compound	functional	remark	reversible work of separation per unit interface area [J/m^2]
BL Nb2RbS4	ML-r²SCAN+rVV10	this method failed a lab check	0.351
BL TiNbSe4	ML-r²SCAN+rVV10	this method failed a lab check	0.356
BL FeTe	ML-r²SCAN+rVV10	this method failed a lab check	0.324
bilayer TiCl2	ML-r²SCAN+rVV10	this method failed a lab check	0.198
BL PtIn2Se4	ML-r²SCAN+rVV10	this method failed a lab check	0.349
BL Ca3Cu2O4Br2	ML-r²SCAN+rVV10	this method failed a lab check	0.301
bilayer SiP2S6	ML-r²SCAN+rVV10	this method failed a lab check	0.259
BL SnPSe3	ML-r²SCAN+rVV10	this method failed a lab check	0.260
BL TaCoTe4	ML-r²SCAN+rVV10	this method failed a lab check	0.357
BL InOCl	ML-r²SCAN+rVV10	this method failed a lab check	0.211
BL Sn2TlSe3	ML-r²SCAN+rVV10	this method failed a lab check	0.425
BL PdCl2	ML-r²SCAN+rVV10	this method failed a lab check	0.258
bilayer AuBr	ML-r²SCAN+rVV10	this method failed a lab check	0.255
BL InTe	ML-r²SCAN+rVV10	this method failed a lab check	0.229
BL NbS2Br2	ML-r²SCAN+rVV10	this method failed a lab check	0.224
bilayer In2Te3	ML-r²SCAN+rVV10	this method failed a lab check	0.263
BL Ti2NS2	ML-r²SCAN+rVV10	this method failed a lab check	0.354
bilayer VOCl2	ML-r²SCAN+rVV10	this method failed a lab check	0.215
BL Nb2CuS4	ML-r²SCAN+rVV10	this method failed a lab check	0.404
BL LuSBr	ML-r²SCAN+rVV10	this method failed a lab check	0.220
BL TlSe	ML-r²SCAN+rVV10	this method failed a lab check	0.350
BL CdPb2O2Cl2	ML-r²SCAN+rVV10	this method failed a lab check	0.358
bilayer Zr2LiS4	ML-r²SCAN+rVV10	this method failed a lab check	0.313
BL PtSe	ML-r²SCAN+rVV10	this method failed a lab check	0.582
BL IrSe2	ML-r²SCAN+rVV10	this method failed a lab check	0.612
bilayer TaTe2	ML-r²SCAN+rVV10	this method failed a lab check	0.413
BL SbTe2	ML-r²SCAN+rVV10	this method failed a lab check	0.362
BL YbSe3	ML-r²SCAN+rVV10	this method failed a lab check	0.374
bilayer ZrTe	ML-r²SCAN+rVV10	this method failed a lab check	0.493
BL ScAsCl	ML-r²SCAN+rVV10	this method failed a lab check	0.267
BL PdPS	ML-r²SCAN+rVV10	this method failed a lab check	0.440